These calculated values have been blurred a little, so none is exact.

Q: What is the approximate hybrid DFT (HSE06) metastable charge-state transition level (2-/3-) under the CBM for the F–Si complex (Fᵢ–Si_Zr) in monoclinic zirconium(IV) oxide (remark: some electrons of Si_Zr–F_i(-3) may be the host's own; Si_Zr–F_i can rearrange into a lower defect)? A: 0.14 eV.
According to approximate hybrid DFT (HSE06), the metastable charge-state transition level (2+/+) under the CBM for the Ti–S complex (Ti_Hf–S_O) in baddeleyite-type hafnium(IV) oxide equals about 3.2 eV.
At the approximate hybrid DFT (HSE06) level, the metastable charge-state transition level (2-/3-) under the CBM for Mg on Zr's site next to interstitial F in monoclinic ZrO2 (P21/c) (remark: Mg_Zr–F_i can rearrange into a lower defect) is about 3.7 eV.
Entry for the Zr–N complex (Zr_La–N_O) in hexagonal lanthanum sesquioxide (#164): approximate hybrid DFT (HSE06) metastable charge-state transition level (-/2-) under the CBM = about 0.37 eV.
The entry for the Sr–In complex (Sr_Hf–In_Hf) in baddeleyite-type hafnium(IV) oxide records the approximate hybrid DFT (HSE06) metastable charge-state transition level (2-/3-) under the CBM as 4.3 eV.
Modelling the Ge–As complex (Ge_Si–As_Si) in α-quartz silicon(IV) oxide with approximate hybrid DFT (HSE06), one finds that the metastable charge-state transition level (0/-) under the CBM is 3.74 eV.
Going by approximate hybrid DFT (HSE06), the metastable charge-state transition level (0/-) under the CBM for the Ga–C complex (Ga_Al–C_Al) in alpha-aluminum(III) oxide (remark: C_Al–Ga_Al(-1) has rearranged away from the named sites) should be 3.6 eV.
